# Machine-learning estimates for known or invented materials

[ML-r²SCAN] LiPSeS₂ [No. 12]: average lattice thermal conductivity κ_L at 300 K without isotope scattering (Boltzmann transport equation, r2SCAN) = 1.55 W/m-K